Values estimated by a neural network for possibly hypothetical materials (not simulated directly).

When a (010)-oriented surface of orthorhombic Th2Al2Sn intermetallic (Cmcm, No. 63) is calculated with ML-RPBE, the ΔE_NH3* (RPBE) is -0.55 eV. We ran ML-r2SCAN meta-GGA on a (101)-oriented surface of monoclinic Y6As2P3Te (C2/m, No. 12) and found that its adsorption energy E_ads of H at the r2SCAN level is 0.27 eV. We ran ML-RPBE on the (110) surface of Sr3Rh4Ge4 (I-43m) and found that its energy of hydrogen adsorption with the revised Perdew–Burke–Ernzerhof (RPBE) functional is -0.59 eV. When the (11-20) surface of TiTaB4 (P6/mmm) is calculated with ML-RPBE, the energy of hydrogen adsorption with the revised Perdew–Burke–Ernzerhof (RPBE) functional is -0.61 eV. We ran an ML model of the study of adsorption in HSE06 (starting from r2SCAN's structures) on the (11-1) surface of La3Rh2Ge4 (C2/m) and found that its CO adsorption energy (HSE06) is -1.99 eV. When a (001)-oriented surface of tetragonal manganese rhodium germanide Mn2RhGe (I-4m2, No. 119) is calculated with ML-r2SCAN meta-GGA, the adsorption energy of CO calculated with the r²SCAN functional is -1.43 eV. We ran ML-RPBE on a (100)-oriented surface of cubic VMnFeIr intermetallic (F-43m, No. 216) and found that its ΔE_CO* (RPBE) is -1.76 eV. When the (010) surface of Ti2F3Si5 (Ibam) is calculated with ML-RPBE, the energy of sulfur adsorption with the revised Perdew–Burke–Ernzerhof (RPBE) functional is -0.77 eV. When the (01-11) surface of Mg2In2Se4S (P-3m1) is calculated with ML-r2SCAN meta-GGA, the adsorption energy of OH calculated with the r²SCAN functional is 0.53 eV. We ran ML-RPBE on a (211)-oriented surface of tetragonal Ho5Au2Bi intermetallic (I4/mcm, No. 140) and found that its energy of nitrogen adsorption with the revised Perdew–Burke–Ernzerhof (RPBE) functional is -2.58 eV. When a (001)-oriented surface of tetragonal niobium vanadium oxide NbVO5 (P4/n, No. 85) is calculated with an ML model of the study of adsorption in HSE06 (starting from r2SCAN's structures), the CO adsorption energy (HSE06) is -0.21 eV. When a (102)-oriented surface of tetragonal Ti2PdCu2 intermetallic (P4/nmm, No. 129) is calculated with an ML model of the study of adsorption in HSE06+D4 (starting from r2SCAN's structures), the CO adsorption energy (HSE06+D4) is -3.01 eV. We ran an ML model of the study of adsorption in HSE06 (starting from r2SCAN's structures) on the (001) surface of Ta2Ge3 (I4/mmm) and found that its DFT-HSE06 adsorption energy of atomic chlorine is -0.49 eV. We ran ML-RPBE on a (010)-oriented surface of monoclinic indium chromium sulfide In2CrS4 (P21/m, No. 11) and found that its energy of hydrogen adsorption with the revised Perdew–Burke–Ernzerhof (RPBE) functional is 0.12 eV. When a (10-10)-oriented surface of hexagonal Sc3SiB4 (P-6m2, No. 187) is calculated with ML-r2SCAN meta-GGA, the adsorption energy E_ads of H at the r2SCAN level is -1.01 eV. When a (110)-oriented surface of tetragonal Nb2CuPt2 intermetallic (P4/nbm, No. 125) is calculated with ML-r2SCAN meta-GGA, the adsorption energy E_ads of Cl at the r2SCAN level is -2.35 eV. When the (100) surface of LaPd2Zn (Pnma) is calculated with ML-r2SCAN meta-GGA, the adsorption energy E_ads of H at the r2SCAN level is -0.47 eV. When a (001)-oriented surface of tetragonal titanium nickel antimonide Ti4Ni15Sb (P4/mmm, No. 123) is calculated with ML-RPBE, the energy of hydrogen adsorption with the revised Perdew–Burke–Ernzerhof (RPBE) functional is -0.54 eV. We ran ML-r2SCAN meta-GGA on a (112)-oriented surface of tetragonal Li2TaGa intermetallic (P4mm, No. 99) and found that its adsorption energy E_ads of O at the r2SCAN level is -2.82 eV. We ran ML-RPBE on a (010)-oriented surface of monoclinic strontium bismuth zirconium oxide Sr2BiZrO6 (P21/c, No. 14) and found that its energy of hydrogen adsorption with the revised Perdew–Burke–Ernzerhof (RPBE) functional is -1.18 eV. We ran ML-r2SCAN meta-GGA on a (001)-oriented surface of monoclinic magnesium thorium sulfide MgTh9S16 (Pc, No. 7) and found that its adsorption energy E_ads of H at the r2SCAN level is -0.44 eV. We ran an ML model of the study of adsorption in HSE06 (starting from r2SCAN's structures) on the (010) surface of Rh2Ge3 (Pbcn) and found that its H2O adsorption energy (HSE06) is -0.39 eV. We ran an ML model of the study of adsorption in HSE06+D4 (starting from r2SCAN's structures) on a (150)-oriented surface of orthorhombic Sc6RhAg5 intermetallic (Cmmm, No. 65) and found that its E_ads(H) from HSE06+D4 is -1.00 eV. When a (015)-oriented surface of orthorhombic PtRh2 intermetallic (Immm, No. 71) is calculated with ML-RPBE, the energy of oxygen adsorption with the revised Perdew–Burke–Ernzerhof (RPBE) functional is 0.75 eV. When a (10-2)-oriented surface of monoclinic platinum tin sulfide Pt2SnS3 (P21, No. 4) is calculated with ML-RPBE, the energy of hydrogen adsorption with the revised Perdew–Burke–Ernzerhof (RPBE) functional is -0.22 eV. When the (20-21) surface of HfRuAl (P-62m) is calculated with ML-RPBE, the energy of oxygen adsorption with the revised Perdew–Burke–Ernzerhof (RPBE) functional is -2.20 eV. We ran an ML model of the study of adsorption in HSE06 (starting from r2SCAN's structures) on a (100)-oriented surface of orthorhombic lead indium oxide PbIn2O4 (Pnma, No. 62) and found that its CO adsorption energy (HSE06) is -0.19 eV. We ran ML-BEEF-vdW, on RPBE's structures on a (130)-oriented surface of orthorhombic Na2S·5H2O (Cmcm, No. 63) and found that its N adsorption energy (BEEF-vdW) is 2.01 eV. We ran an ML model of the study of adsorption in HSE06 (starting from r2SCAN's structures) on the (001) surface of PtCoZn2 (Pmmn) and found that its CO adsorption energy (HSE06) is -1.27 eV. We ran an ML model of the study of adsorption in HSE06 (starting from r2SCAN's structures) on a (001)-oriented surface of orthorhombic MgNi(CN)4 (Cmcm, No. 63) and found that its DFT-HSE06 adsorption energy of atomic fluorine is 1.26 eV. When a (100)-oriented surface of monoclinic GeIrS (P21, No. 4) is calculated with ML-RPBE, the energy of nitrogen adsorption with the revised Perdew–Burke–Ernzerhof (RPBE) functional is 1.15 eV. When a (111)-oriented surface of cubic tantalum carbide (Fm-3m, No. 225) is calculated with ML-RPBE, the energy of hydrogen adsorption with the revised Perdew–Burke–Ernzerhof (RPBE) functional is -0.92 eV.